1. In₂AsP(001) covered by CaAl₂: ML-r2SCAN with HSE06 band edges (remark: this method failed a lab check) electron barrier -0.37 eV
2. HgMgS2 in Pmn21: ML-r2SCAN+rVV10 electron effective mass 0.194 electron masses
3. Mg₂K₃SbO₆ in C2/m, (001) face: ML-r²SCAN ionization energy 1.67 eV
4. body-centered cubic Ta, single zinc impurity atom: ML-r²SCAN heat of solution from its element 0.28 eV
5. Ir5Zn6Ni in I4mm, (001) surface: ML-r²SCAN surface energy 1.85 J/m²
6. tetragonal FePt(001)/hexagonal InGaO₃(112̄0) stack, fit 2: ML-r2SCAN+rVV10 with HSE06 band edges (remark: this method failed a lab check) electron barrier -0.01 eV
7. CdP₂O₃·2H₂O in P2₁/c: ML-r²SCAN electronic permittivity 2.69
8. Ir(001) on CoSi2(111) (fluorite structure): ML-r2SCAN+rVV10 (remark: this method failed a lab check) work of separation 5.00 J/m²
9. WC-ended W₂C(110)–RuAl(110) interface: ML-r2SCAN+rVV10 (remark: this method failed a lab check) work of separation 4.34 J/m²
10. NbHf₄N₅ in R3̄m: ML-PBEsol estimated band gap 0.00 eV
11. Sc₈As₆Se in Fm3̄m, neutral v_Se center, Se-rich limit: ML-r²SCAN formation energy 4.53 eV
12. V₇Nb₃Ca₂O₂₇ in P4̄2₁c: ML-r2SCAN+rVV10 bulk modulus 64 GPa